{"compound": "BaLaZr2SbO5", "space_group": "P-62c", "system": "(10-10) surface, from the bulk band edges", "method": "ML-r2SCAN", "ionization energy [eV]": 2.98}
{"compound": "CrTa2F12", "space_group": "P-1", "system": "(101) surface, from the bulk band edges", "method": "ML-HSE06", "ionization energy [eV]": 7.11}
{"compound": "BaBi14InO30W2Y(011) surface", "space_group": "No. 2", "system": "from the bulk band edges", "method": "ML-r2SCAN", "ionization energy [eV]": 4.18}
{"compound": "Ba3Ga10GeO20(010) surface", "space_group": "No. 12", "system": "from the bulk band edges", "method": "ML-r2SCAN", "ionization energy [eV]": 7.16}
{"compound": "Ga3InO6(010) surface", "space_group": "No. 61", "system": "from the bulk band edges", "method": "ML-HSE06", "ionization energy [eV]": 8.61}
{"compound": "H10K3O2S8Sb4Se4(100) surface", "space_group": "No. 2", "system": "from the bulk band edges", "method": "ML-r²SCAN+rVV10", "ionization energy [eV]": 4.98}
{"compound": "N2NdOTa(110) surface", "space_group": "No. 69", "system": "from the bulk band edges", "method": "ML-HSE06", "remark": "4f levels left out", "ionization energy [eV]": 5.32}
{"compound": "BeTe", "space_group": "F-43m", "system": "(100) surface, from the bulk band edges", "method": "ML-HSE06", "ionization energy [eV]": 5.53}